Surrogate-model predictions

With ML-predicted r²SCAN+rVV10, we obtain for hexagonal Be(0001) on hexagonal ZrB2(10-11) a work of separation of 2.9 J/m^2.
Calculations on P63/mmc Zr(0001) on Fm-3m Li2Te(111) with ML-predicted r²SCAN+rVV10 (remark: this method failed a lab check: work of separation) yield a work of separation of 0.9 J/m^2.
With ML-predicted r²SCAN+rVV10, we obtain for I4/mcm Co2B(110) on I4/mmm In(110) a work of separation of 3.1 J/m^2.
With ML-predicted r²SCAN+rVV10, we obtain for bcc Nb(110) on cubic LaS(100) a work of separation of 1.9 J/m^2.
Calculations on tetragonal TiSb2(112) on fcc Al(111) with ML-predicted r²SCAN+rVV10 yield a work of separation of 1.6 J/m^2.
With ML-predicted r²SCAN+rVV10, we obtain for Os(0001)/BaO-terminated BaTiO3(001) (cubic perovskite structure) (remark: this method failed a lab check: a work of adhesion's change between two substrates) a work of separation of 0.9 J/m^2.
Calculations on P42/nmc HfO2(101) on C2/c ZnSiO3(110) with ML-predicted r²SCAN+rVV10 yield a work of separation of 1.5 J/m^2.
Calculations on orthorhombic CaTiO3(010) on cubic KTaO3(110) with ML-predicted r²SCAN+rVV10 yield a work of separation of 0.8 J/m^2.
With ML-predicted r²SCAN+rVV10, we obtain for Sn(100)/Nb2C(01−12) (anti-CdI2 structure) (remark: this method has passed no lab check, and failed one on pairs that react) a work of separation of 2.5 J/m^2.
Calculations on trigonal HfTe2(0001) on rhombohedral CuAlO2(01-12) with ML-predicted r²SCAN+rVV10 (remark: this method failed a lab check: work of separation) yield a work of separation of 0.4 J/m^2.
With ML-predicted r²SCAN+rVV10, we obtain for tetragonal TaTe4(100) on cubic LaSe(100) a work of separation of 1.2 J/m^2.
With ML-predicted r²SCAN+rVV10, we obtain for Im-3m Ta(110) on P63/m AcCl3(10-10) (remark: this method failed a lab check: work of separation) a work of separation of 0.7 J/m^2.